Learned estimates of DFT results for possibly hypothetical materials.

## Ag2 F6 Ni1 Zn1 (space group P4/m), (130) slab
ML-r2SCAN+rVV10 results
surface energy: 0.78 J/m^2

## B3 O13 Ta1 Ti3 (space group R3), (101̄7) slab
ML-r2SCAN meta-GGA results
surface energy: 0.84 J/m^2

## Co1 Ge3 La1 (space group I4mm), (001) slab
ML-r2SCAN meta-GGA results
surface energy: 1.23 J/m^2

## Zn4Sb2Ir39 (space group P63/mmc), (11-22) surface
ML-r2SCAN meta-GGA results
surface energy: 2.29 J/m^2

## Ag2 Se1 (space group C2/m), (201̄) slab
ML-r2SCAN meta-GGA results
surface energy: 0.26 J/m^2

## Mn2Fe3Pb (space group I41/amd), (112) surface
ML-GGA-PBEsol results
surface energy: 1.67 J/m^2

## F6 Mg2 Na1 Rb1 (space group Fm3̄m), (311) slab
ML-r2SCAN+rVV10 results
surface energy: 0.87 J/m^2

## B1 Co2 Cr5 Ge6 Sc6 (space group Imm2), (011) slab
ML-r2SCAN+rVV10 results
surface energy: 1.85 J/m^2

## HfI4 (space group P4/mcc), (100) surface
ML-r2SCAN+rVV10 results
surface energy: 0.13 J/m^2

## Al2 Ca6 F3 Hg2 N1 O8 (space group P1̄), (001) slab
ML-r2SCAN meta-GGA results
surface energy: 0.64 J/m^2

## Al1 Na1 Te2 (space group P1̄), (011̄) slab
ML-r2SCAN meta-GGA results
surface energy: 0.16 J/m^2

## Ca7 Ga12 Ge8 Ti2 Y7 (space group Amm2), (011) slab
ML-r2SCAN meta-GGA results
surface energy: 1.05 J/m^2

## Ba1 Hf1 Te2 (space group R3̄), (101̄1) slab
ML-r2SCAN meta-GGA results
surface energy: 0.37 J/m^2

## Ac1 Te4 V4 (space group I4/m), (110) slab
ML-r2SCAN+rVV10 results
surface energy: 0.60 J/m^2

## Hf36InSi17C18 (space group P-6m2), (10-11) surface
ML-r2SCAN meta-GGA results
surface energy: 2.14 J/m^2

## Ge1 Mg2 N2 (space group P4₂/mbc), (110) slab
ML-GGA-PBEsol results
surface energy: 0.89 J/m^2

## Ga1 Nb1 O3 (space group Cm), (010) slab
ML-r2SCAN+U results
surface energy: 1.11 J/m^2

## Lu3InO6 (space group Ia-3), (111) surface
ML-r2SCAN meta-GGA results
surface energy: 1.07 J/m^2

## Cr1 Pt1 (space group Pmma), (100) slab
ML-r2SCAN meta-GGA results
surface energy: 2.03 J/m^2

## As16 Mg7 O48 Tl1 (space group Fmmm), (013) slab
ML-r2SCAN meta-GGA results
surface energy: 0.99 J/m^2

## Y4Sc3 (space group C2/m), (201) surface
ML-r2SCAN meta-GGA results
surface energy: 1.07 J/m^2

## PtSc2ZrO6 (space group C2/m), (11-1) surface
ML-r2SCAN meta-GGA results
surface energy: 1.01 J/m^2

## Br6 Ca1 Cs2 Sn1 (space group P2₁/c), (100) slab
ML-r2SCAN+rVV10 results
surface energy: 0.24 J/m^2

## Hg5 Sn3 Ti2 (space group Cmmm), (151) slab
ML-r2SCAN meta-GGA results
surface energy: 0.55 J/m^2

## Ga1 La6 Zn5 (space group Cmmm), (131) slab
ML-r2SCAN meta-GGA results
surface energy: 0.91 J/m^2

## Ge1 Mn1 O5 Sr1 (space group P3̄m1), (011̄3) slab
ML-r2SCAN+U results
surface energy: 1.12 J/m^2

## EuS (space group P21), (100) surface
ML-r2SCAN meta-GGA results
surface energy: 0.61 J/m^2

## Ru1 Sb6 Y3 (space group R3̄m), (101̄7) slab
ML-r2SCAN+rVV10 results
surface energy: 0.89 J/m^2

## Cs2 Cu5 Te5 (space group Cmcm), (131) slab
ML-r2SCAN meta-GGA results
surface energy: 0.21 J/m^2

## Ag1 Ho1 O4 Zn2 (space group Pmn2₁), (110) slab
ML-r2SCAN meta-GGA results
surface energy: 0.84 J/m^2

## Ag1 Fe1 Mo1 Ni6 Pd7 (space group P4/mmm), (103) slab
ML-r2SCAN meta-GGA results
surface energy: 1.83 J/m^2

## Ge2 Ir1 La1 Re1 (space group I4̄m2), (310) slab
ML-r2SCAN meta-GGA results
surface energy: 1.39 J/m^2